These calculated values have been blurred a little, so none is exact.

The entry for a zirconium–fluorine defect pair (Zr<sub>Sc</sub>–F<sub>O</sub>) in cubic O<sub>3</sub>Sc<sub>2</sub> (#206) records the approximate r2SCAN meta-GGA binding energy (positive if they attract) (F_O(+1) + Zr_Sc(0) → F_O–Zr_Sc(+1)) as -0.1 eV.
The value we adopt for the approximate HSE06 hybrid DFT binding energy (positive if they attract) (Sn_C(0) + C_i(0) → Sn_C–C_i(0)) of a carbon–tin defect pair (C<sub>i</sub>–Sn<sub>C</sub>) in diamond (C) (remark: Sn_C–C_i(0) may not be converged) is about 2.35 eV.
Evaluating the binding energy (positive if they attract) (Fermi level at the valence band's top) for a chromium–indium defect pair (Cr<sub>i</sub>–In<sub>Si</sub>) in diamond cubic Si (#227) with approximate HSE06 hybrid DFT gives about 0.31 eV.
The binding energy (positive if they attract) (Si_N(-1) + O_i(-2) → Si_N–O_i(-3)) that approximate HSE06 hybrid DFT assigns to an oxygen–silicon defect pair (O<sub>i</sub>–Si<sub>N</sub>) in beta-N<sub>4</sub>Si<sub>3</sub> (remark: Si_N–O_i can rearrange into a lower defect; the host may rearrange around O_i(-2)) is about 0.05 eV.
Question: For a strontium–nitrogen defect pair (Sr<sub>La</sub>–N<sub>O</sub>) in hexagonal La<sub>2</sub>O<sub>3</sub> (#164), what is the binding energy (positive if they attract) (Fermi level at the conduction band's bottom) in approximate HSE06 hybrid DFT? Answer: -0.12 eV.
Density functional theory with approximate HSE06 hybrid DFT puts the binding energy (positive if they attract) (Fermi level at mid-gap) for a nitrogen–aluminum defect pair (N<sub>B</sub>–Al<sub>B</sub>) in h-BN (#194) at -0.23 eV.
For a system consisting of a vacancy–yttrium defect pair (V<sub>Al</sub>–Y<sub>Al</sub>) in alpha-Al<sub>2</sub>O<sub>3</sub> (#167) (remark: the host may rearrange around Y_Al–v_Al(+3); Y_Al–v_Al can rearrange into a lower defect; v_Al(+3) can rearrange into a lower defect; the host may rearrange around v_Al(+3); v_Al can rearrange into a lower defect), the approximate HSE06 hybrid DFT binding energy (positive if they attract) (Fermi level at the valence band's top) is 0.57 eV.
For reference, the approximate r2SCAN meta-GGA binding energy (positive if they attract) (Al_Ga(0) + Al_Ga(0) → Al_Ga–Al_Ga(0)) for an aluminum–aluminum defect pair (Al<sub>Ga</sub>–Al<sub>Ga</sub>) in wurtzite GaN (#186) is 0.1 eV.
The short answer is that the approximate HSE06 hybrid DFT binding energy (positive if they attract) (Fermi level at the valence band's top) for a fluorine–fluorine defect pair (F<sub>i</sub>–F<sub>O</sub>) in alpha-quartz O<sub>2</sub>Si (remark: F_i(+1) can rearrange into a lower defect; F_i can rearrange into a lower defect) is 0.2 eV.
Approximate HSE06 hybrid DFT puts the binding energy (positive if they attract) (F_O(+1) + Na_Sn(-1) → F_O–Na_Sn(0)) for a sodium–fluorine defect pair (Na<sub>Sn</sub>–F<sub>O</sub>) in alpha-OSn at 0.73 eV.
Density functional theory with approximate HSE06 hybrid DFT puts the binding energy (positive if they attract) (C_Si(0) + O_N(+1) → C_Si–O_N(+1)) for C on Si's site next to O on N's site in β-Si3N4 (P63/m) at 1.8 eV.
In approximate HSE06 hybrid DFT, the binding energy (positive if they attract) (Fermi level at the conduction band's bottom) associated with Bi on Si's site next to interstitial C in diamond cubic Si (Fd-3m) (remark: the host may rearrange around Bi_Si–C_i(-1)) is 1.36 eV.
The binding energy (positive if they attract) (N_O(0) + Zr_Si(0) → N_O–Zr_Si(0)) that approximate PBE0 assigns to a zirconium–nitrogen defect pair (Zr<sub>Si</sub>–N<sub>O</sub>) in low quartz (O<sub>2</sub>Si) is about -0.54 eV.
For a system consisting of a copper–nitrogen defect pair (Cu<sub>i</sub>–N<sub>O</sub>) in baddeleyite-type HfO<sub>2</sub>, the approximate HSE06 hybrid DFT binding energy (positive if they attract) (N_O(-1) + Cu_i(+1) → N_O–Cu_i(0)) is about 1.0 eV.
Modelling a fluorine–fluorine defect pair (F<sub>O</sub>–F<sub>O</sub>) in zircon-type HfO<sub>4</sub>Si with approximate HSE06 hybrid DFT, one finds that the binding energy (positive if they attract) (F_O(+1) + F_O(+1) → F_O–F_O(+2)) is -0.25 eV.
